Estimates, from a fitted model

ML-estimated enthalpy of formation from the elements [eV/atom]
thulium cobalt boride Tm2Co21B6, -0.26
ytterbium telluride Yb2Te3, -1.46
rubidium tungsten oxide Rb4W5O17, -2.29
barium lithium nitride BaLiN, -0.57
Pt5Ni2, -0.05
Ti2Mn intermetallic, -0.13
rubidium lanthanum bromide Rb2LaBr5, -2.20
SrCe0.9Nd0.1O2.975, -3.52
chromium indium sulfide Cr0.7In0.3S1.97, -0.73
Ag2Te2O7, -0.84
TlZn intermetallic, 0.04
Ba3Lu2B4O12, -3.27
PrMgNi4 intermetallic, -0.32
SeC4N4, 0.59
dysprosium hydride Dy3H8, -0.66
Nd6WO12, -3.49